Estimated by a model fitted to DFT

Crystal; Space group; System; Theory; Remark; Result
hexagonal La2O3; -; nearest-neighbor pair of an Y_La substitution and Cl replacing an O atom; estimated HSE06; shallow levels aren't counted; (+3/+1) level measured from the valence band maximum 0.58 eV
monoclinic ZrO2; -; Ga occupying one Zr site paired with one Ba atom in place of a host Zr atom at nearest-neighbour distance; ML-HSE06; -; binding energy (positive if they attract) (Fermi level at the host's own trapped hole's level) 0.64 eV
zinc-blende SiGe; -; S at a Si site beside B replacing a Si atom, an ordered alloy; ML-predicted HSE06; -; binding energy (positive if they attract) (Fermi level at the valence band's top) 0.55 eV
InGaZnO4; P2/m; P on O's site next to Sb on Zn's site, an ordered alloy; ML-HSE06; shallow levels aren't counted; +4/+2 level relative to the VBM 0.88 eV
ZB GaAs; -; nearest-neighbor pair of Se in place of one As atom and an O atom occupying an As site; ML-estimated HSE06; shallow levels aren't counted; transition level for +2/0 relative to the VBM 0.54 eV
bixbyite Y2O3; -; interstitial N with charge -1; ML-r2SCAN; -; hopping barrier for long-range diffusion 1.48 eV
α-Al2O3; -; lanthanum on the aluminum site paired with a sulfur atom occupying an oxygen site; ML-HSE06; shallow levels aren't counted; +2/+1 level, VBM-referenced 2.1 eV
Cu2O; Pn-3m; Cl_O-K_i complex; ML-predicted HSE06; -; complex binding energy for total charge +2 -0.39 eV
zinc-blende GaSb; F-43m; Cl replacing a Sb atom next to interstitial Sb; surrogate HSE06; shallow levels aren't counted; +1/0 transition level relative to the CBM (downward) 0.29 eV
4H-SiC; -; Mg atom occupying a Si site next to Sb substituting for Si; surrogate HSE06; shallow levels aren't counted; transition level for +1/0 relative to the VBM 0.33 eV
wurtzite GaN; -; Hf_Ga-V_N pair; estimated HSE06; -; binding energy of the 0 complex 1.16 eV
In2O3; -; diffusing Ru interstitials in charge state +1, bixbyite; ML-r2SCAN; -; energy barrier for diffusion (excluding formation) 1.28 eV
zinc-blende InP; F-43m; complex of F on the P sublattice and the O-on-P substitution at nearest-neighbour separation; estimated HSE06; -; defect-pair binding energy for F_P(+1) + O_P(+1) → F_P–O_P(+2) 0.32 eV
GeO2; P3121; C interstitial carrying total charge +2, α-quartz; estimated r2SCAN; -; diffusion barrier 1.38 eV
GaP; F-43m; interstitial Na diffusion, zinc-blende, charge +1; ML-predicted HSE06; -; migration enthalpy 1.05 eV
Y3Al5O12; Ia-3d; sulfur hopping via vacancies, garnet, on O's site, paired with a vacancy of O, charge 0; ML-r2SCAN; -; long-range migration barrier 3.43 eV
monoclinic HfO2; -; phosphorus replacing a hafnium atom beside an In_Hf substitution; estimated HSE06; -; binding energy of the pair in charge state -2 0.05 eV
YOF; R-3m; migration of interstitial arsenic, rhombohedral, charge -1; estimated HSE06; -; migration barrier 1.13 eV
Hf0.5Zr0.5O2 in hafnia's polar orthorhombic form, with Hf and Zr in alternate (001) planes; -; nearest-neighbor pair of tungsten in place of one hafnium atom and substitutional titanium on the zirconium sublattice; ML-HSE06; shallow levels aren't counted; +3/+2 thermodynamic level below the CBM 5.27 eV
C; -; As interstitial [0], diamond-cubic; estimated r2SCAN; -; energy barrier for diffusion (excluding formation) 4.21 eV
cubic BAs; F-43m; Y on B's site next to a vacancy of B; ML-estimated HSE06; -; binding energy (Fermi level at the valence band's top) 1.12 eV
beta-Ga2O3; C2/m; nearest-neighbor pair of an extra, interstitial cobalt atom and a carbon interstitial; ML-HSE06; -; defect-pair binding energy for C_i(+1) + Co_i(+2) → C_i–Co_i(+3) -0.59 eV
zircon-type HfSiO4; -; arsenic substituting for oxygen next to barium at a hafnium site; ML-estimated HSE06; shallow levels aren't counted; thermodynamic +1/-1 level above the valence band 2.73 eV
α-quartz SiO2; -; complex of Sc in place of one Si atom and Y at a Si site; estimated HSE06; shallow levels aren't counted; depth of the +1/0 level below the CBM 6.65 eV